Values estimated by a neural network for known or invented materials

crystal, symmetry, functional, result
HfTi₂N(0001), P6₃/mmc, ML-RPBE, ΔE_ads(OH) at the RPBE level -2.5 eV
Y₉GeRh₄C(101̄10), R3̄m, ML-r2SCAN, r²SCAN ΔE_ads(N) -2.2 eV